Approximate values from a learned model for possibly hypothetical materials (not simulated directly)

ML-r²SCAN run on Er2BaS4 (space group Pnma) finished: static εr = 14.2
ML-r²SCAN run on AgCu11Rb6O9 (space group C2) finished: static εr = 7.1